Task: estimate the ML-DFT-r2SCAN result for KCdAlF6 in Imma.
Answer: electron effective mass m* 0.64 mₑ

Q: What does ML-DFT-r2SCAN give for CaMgBi2Br2O4 in P212121?
A: The electron effective mass m* is 0.86 mₑ.

Q: What does ML-r2SCAN+rVV10 give for BaCaMgTe3 in P-1?
A: The electron effective mass m* is 0.47 mₑ.

Task: estimate the ML-r2SCAN+rVV10 result for Rb4AgAuSb2 in C2/m.
Answer: electron effective mass m* 0.39 mₑ

Task: estimate the ML-r2SCAN+rVV10 result for SrCdSb4F24 in P63mc.
Answer: electron effective mass m* 0.77 mₑ

Q: What does ML-r2SCAN+rVV10 give for C8H3B2Br4MnO3 in P-1?
A: The electron effective mass m* is 12.5 mₑ.

Task: estimate the ML-r2SCAN+rVV10 result for K2Bi2US6 in C2/m.
Answer: electron effective mass m* 18.5 mₑ

Task: estimate the ML-DFT-r2SCAN result for Sr12In2Sb2O21 in Cmce.
Answer: electron effective mass m* 0.71 mₑ

Q: What does ML-DFT-r2SCAN give for Sr4Ca2TeWO12 in C2/m?
A: The electron effective mass m* is 1.13 mₑ.

Task: estimate the ML-DFT-r2SCAN result for K3CsPb3O8 in R-3m.
Answer: electron effective mass m* 0.41 mₑ

Q: What does ML-r2SCAN+rVV10 give for Ca2NBr in R-3m?
A: The electron effective mass m* is 0.58 mₑ.

Q: What does ML-r2SCAN+rVV10 give for SrGeP2 in C2/c?
A: The electron effective mass m* is 0.48 mₑ.